formula; space group; theory; result
hexagonal TlTa₇O₁₉; P6̄c2, hexagonal; ML-PBEsol+U; electronic permittivity 6.10
rhombohedral Tl₂HfTeO₆; R3, rhombohedral; ML-DFT-r2SCAN; electronic permittivity by r2SCAN 4.45
hexagonal BaH₄S₂O₉; P6₂22, hexagonal; ML-DFT-HSE06; electronic permittivity 2.29
hexagonal ordered Cs₀.₁₂₅Na₀.₈₇₅CaP; P6̄2m, hexagonal; ML-DFT-r2SCAN; electronic permittivity by r2SCAN 6.45
tetragonal BPS₄; P4̄2c, tetragonal; ML-DFT-HSE06; electronic permittivity 4.65
tetragonal Mg₄Ge₄SbN₇; I4̄2d, tetragonal; ML-DFT-HSE06; electronic permittivity 5.74
monoclinic AlMo₂O₈; Cm, monoclinic; ML-r²SCAN+U and HSE06; electronic permittivity 3.42
rhombohedral BiSnTe₃; R3̄, rhombohedral; ML-HSE06, on the structure from r²SCAN+rVV10; electronic permittivity in HSE06 18.1
tetragonal InLiSe₂; P4̄2₁m, tetragonal; ML-DFT-r2SCAN; electronic permittivity 5.54
LiBeP; I-4m2; ML-DFT-r2SCAN; electronic permittivity by r2SCAN 7.67
orthorhombic Cs₂MgZn₂Te₄; Ibam, orthorhombic; ML-DFT-r2SCAN; electronic permittivity by r2SCAN 5.20
trigonal CaZnGaSi₅As₂; P3̄m1, trigonal; ML-DFT-r2SCAN; electronic permittivity 11.4
triclinic ordered CsRb₂.₅Na₀.₅TlBr₆; P1̄, triclinic; ML-DFT-r2SCAN; electronic permittivity by r2SCAN 3.09
TeO3; Pnna; ML-DFT-r2SCAN; electronic permittivity 3.80
RbNa13Si9Sn6SeO40; P63; ML-DFT-r2SCAN; electronic permittivity 2.75
Sr2MnHfO6; P21/c; ML-r²SCAN+U and HSE06; electronic permittivity 4.86
trigonal KHf₂SbS₆; P3̄1m, trigonal; ML-r²SCAN+rVV10 and HSE06; electronic permittivity 6.21
trigonal CsAu₃Se₂; P3̄m1, trigonal; ML-r²SCAN and r²SCAN+rVV10; electronic permittivity 5.99
trigonal LuCuSeS; P3m1, trigonal; ML-DFT-HSE06; electronic permittivity 7.12
monoclinic Pb₂MnTiO₆; P2₁/c, monoclinic; ML-DFT-HSE06; electronic permittivity 6.94
cubic Mg₂TiO₄; Fd3̄m, cubic; ML-DFT-HSE06; electronic permittivity 3.38
double perovskite Ca₂AlTaO₆; -; ML-r²SCANh; electronic permittivity 3.84
K3Mo2Cl9; P63/mmc; ML-r²SCAN+U+rVV10 and HSE06; electronic permittivity 3.02
rhombohedral Sr₂La₃Sb₃O₁₄; R3̄m, rhombohedral; ML-DFT-HSE06; electronic permittivity 3.73